cubic LaGe₃ (Pm-3m) by ML-r²SCAN => interband ε2 at 1.25 eV 36.4
trigonal Ca₂MgAu₃ (P-3m1) by ML-r²SCAN => interband ε2 at 1.25 eV 15.4
monoclinic ZrB₂Te₃Pd₂Se₆ (C2/m) by ML-r²SCAN+rVV10 => interband ε2 at 1.25 eV 13.8
triclinic TaVInSi₃Ge₃ (P-1) by ML-r²SCAN => interband ε2 at 1.25 eV 22.5